Machine-learning estimates for real and hypothetical materials

1. a-Sm0.9Y0.1O1.09P0.27/4H-SiC: ML-r2SCAN with hybrid band edges (remark: a learned potential made the glass; this method failed a lab check; 4f levels left out) conduction band offset (Sm0.9Y0.1O1.09P0.27 minus 4H-SiC) -0.15 eV
2. a-Zr0.9Ca0.1O1.63N0.18/InAlAs2: ML-r2SCAN with hybrid band edges (remark: a learned potential made the glass; this method failed a lab check) conduction band offset (Zr0.9Ca0.1O1.63N0.18 minus InAlAs2) 1.24 eV
3. a-Ba0.8Np0.2O1.11N0.12/4H-SiC: ML-r2SCAN with hybrid band edges (remark: a learned potential made the glass; this method failed a lab check) conduction band offset (Ba0.8Np0.2O1.11N0.12 minus 4H-SiC) -0.22 eV
4. a-CdO/4H-SiC: ML-r2SCAN with hybrid band edges (remark: a learned potential made the glass; this method failed a lab check) conduction band offset (CdO minus 4H-SiC) -1.85 eV
5. a-Sc0.8B0.2O1.5/4H-SiC: ML-r2SCAN with hybrid band edges (remark: a learned potential made the glass; this method failed a lab check) conduction band offset (Sc0.8B0.2O1.5 minus 4H-SiC) 0.94 eV
6. a-Ga0.9Al0.1O1.09N0.27/Ge: ML-r2SCAN with hybrid band edges (remark: a learned potential made the glass; this method failed a lab check) conduction band offset (Ga0.9Al0.1O1.09N0.27 minus Ge) 0.38 eV
7. a-P2Sn2O9/GaN: ML-r2SCAN with hybrid band edges (remark: a learned potential made the glass; this method failed a lab check) conduction band offset (P2Sn2O9 minus GaN) 0.75 eV
8. amorphous CaZrO3 on Si: ML-r2SCAN with hybrid band edges (remark: a learned potential made the glass; this method failed a lab check) conduction band offset (CaZrO3 minus Si) 1.52 eV
9. a-Al0.7La0.3O1.5/monolayer WS2: ML-r2SCAN with hybrid band edges (remark: a learned potential made the glass; this method failed a lab check) conduction band offset (Al0.7La0.3O1.5 minus WS2) 2.66 eV
10. a-Zr0.8Y0.2O1.63N0.18/GaN: ML-r2SCAN with hybrid band edges (remark: a learned potential made the glass; this method failed a lab check) conduction band offset (Zr0.8Y0.2O1.63N0.18 minus GaN) 1.14 eV
11. amorphous Nb0.7Ba0.3O2.05 on monolayer WSe2: ML-r2SCAN with hybrid band edges (remark: a learned potential made the glass; this method failed a lab check) conduction band offset (Nb0.7Ba0.3O2.05 minus WSe2) 0.83 eV
12. a-Al0.7La0.3O1.2Y0.3/4H-SiC: ML-r2SCAN with hybrid band edges (remark: a learned potential made the glass; this method failed a lab check) conduction band offset (Al0.7La0.3O1.2Y0.3 minus 4H-SiC) 0.53 eV
13. a-Hf0.7Al0.3O1.85/Ge7Sn: ML-r2SCAN with hybrid band edges (remark: a learned potential made the glass; this method failed a lab check) conduction band offset (Hf0.7Al0.3O1.85 minus Ge7Sn) 3.21 eV
14. amorphous DyLaO3 on monolayer MoS2: ML-r2SCAN with hybrid band edges (remark: a learned potential made the glass; this method failed a lab check; 4f levels left out) conduction band offset (DyLaO3 minus MoS2) 3.58 eV
15. a-Al2Ti2O7/Ga2AsP: ML-r2SCAN with hybrid band edges (remark: a learned potential made the glass; this method failed a lab check) conduction band offset (Al2Ti2O7 minus Ga2AsP) 0.67 eV
16. a-SiZrO4/monolayer MoS2: ML-r2SCAN with hybrid band edges (remark: a learned potential made the glass; this method failed a lab check) conduction band offset (SiZrO4 minus MoS2) 2.22 eV
17. amorphous Si0.8N0.2O2.1 on GaN: ML-r2SCAN with hybrid band edges (remark: a learned potential made the glass; this method failed a lab check) conduction band offset (Si0.8N0.2O2.1 minus GaN) 3.61 eV
18. amorphous Al0.8Si0.2O0.97N0.42 on monolayer WSe2: ML-r2SCAN with hybrid band edges (remark: a learned potential made the glass; this method failed a lab check) conduction band offset (Al0.8Si0.2O0.97N0.42 minus WSe2) 1.27 eV
19. a-Sn0.8Sr0.2O1.1N0.47/GaN: ML-r2SCAN with hybrid band edges (remark: a learned potential made the glass; this method failed a lab check) conduction band offset (Sn0.8Sr0.2O1.1N0.47 minus GaN) -0.55 eV
20. a-La0.8B0.2O1.09N0.27/InAs: ML-r2SCAN with hybrid band edges (remark: a learned potential made the glass; this method failed a lab check) conduction band offset (La0.8B0.2O1.09N0.27 minus InAs) 2.87 eV
21. amorphous B0.7Al0.3O1.5 on SiGe3: ML-r2SCAN with hybrid band edges (remark: a learned potential made the glass; this method failed a lab check) conduction band offset (B0.7Al0.3O1.5 minus SiGe3) 3.99 eV
22. a-B0.6Ti0.4O1.24N0.31/Ge: ML-r2SCAN with hybrid band edges (remark: a learned potential made the glass; this method failed a lab check) conduction band offset (B0.6Ti0.4O1.24N0.31 minus Ge) 1.76 eV
23. a-Al0.5P0.5O1.45N0.36/4H-SiC: ML-r2SCAN with hybrid band edges (remark: a learned potential made the glass; this method failed a lab check) conduction band offset (Al0.5P0.5O1.45N0.36 minus 4H-SiC) 2.45 eV
24. amorphous GeO2 on monolayer MoS2: ML-r2SCAN with hybrid band edges (remark: a learned potential made the glass; this method failed a lab check) conduction band offset (GeO2 minus MoS2) 0.81 eV